Estimates from a network trained on simulations for possibly hypothetical materials (not first-principles results)

ML-r2SCAN run on Hg in the Pd matrix (T = 900 K) finished: Gibbs free energy of grain boundary segregation = -0.21 eV
ML-r2SCAN+rVV10 run on Rb2Pd3S4 (Fddd, no. 70), (111) slab finished: γ_surf = 0.37 J/m^2
ML-r2SCAN run on Lu2MgGa2BAs3O16 (P-1, no. 2) finished: elastic shear modulus = 81 GPa
ML-HSE06 run on yavapaiite-type BaTi(PO4)2, (001) slab, from the bulk band edges finished: E_vac − E_VBM = 5.30 eV
ML-r2SCAN+rVV10 run on Pt (001)/Si-terminated Ti3SiC2 (0001) (312 MAX structure) (remark: this method failed a lab check) finished: work of separation W_sep = 5.08 J/m^2
ML-r2SCAN+rVV10 run on amorphous 50Al2O3–28.6Ta2O5–21.4HfO2 (mol%) (remark: a learned potential made the glass) finished: density (d) = 5.98 g/cm3
ML-r2SCAN+U+rVV10 run on Mn2AuBr8 (C2/m, no. 12) finished: Drude plasma energy ħΩ_p = 1.18 eV
an ML model of a dielectric-dependent hybrid with spin–orbit coupling run on β-AlGaO3–β-(In0.25Ga0.75)2O3 heterointerface grown on β-Al0.75Ga1.25O3(010) (remark: this method failed a lab check) finished: valence band offset ΔE_v (positive if lower in β-In0.5Ga1.5O3) = -0.11 eV
ML-r2SCAN with HSE06 band edges run on GaAs (100)/Nb3Sn interface (remark: this method failed a lab check) finished: Φ_Bn = 0.63 eV
ML-r2SCAN with HSE06 band edges run on ordered Sc0.125Al0.875N (Cm, no. 8), scandium-site magnesium (Mg(Sc)) (remark: further charges may be stable) finished: acceptor ionization energy (0/-1) = 1.14 eV
ML-r2SCAN with HSE06's shift run on amorphous 61.2HfO2–21.2ZrO2–8.8Ta2O5–8.8Al2O3 (mol%) (remark: a learned potential made the glass; this method failed a lab check) finished: estimated Tauc band gap = 5.04 eV
ML-r2SCAN+D3 run on amorphous Ge24Si15Se61 (remark: a learned potential made the glass) finished: estimated bandgap without tail states = 1.89 eV
ML-r2SCAN+rVV10 run on amorphous La74Cu26 oxynitride with 13% N (remark: a learned potential made the glass) finished: density (d) = 6.14 g/cm3
ML-HSE06 run on Y2Tl3GeS7 (P-1, no. 2) finished: estimated energy gap = 2.09 eV
ML-HSE06 run on ordered CuInSe1.5S0.5 (C2, no. 5), copper-site magnesium (Mg(Cu)) (remark: further charges may be stable) finished: ε(+1/0) − E_v = 0.88 eV
ML-r2SCAN run on Sn4AsBS4 (Pm) finished: incompressibility = 20.9 GPa